ML-r2SCAN+rVV10 gives cubic Mg4P2Se (Fd-3m, No. 227) a hole mass of 1.4 m_e.